# Surrogate-model predictions for real and hypothetical materials (not calculations)

TaPd₂/CdSe(000-1) interface by ML-r2SCAN with HSE06 band edges (remark: this method failed a lab check) => electron barrier height 0.22 eV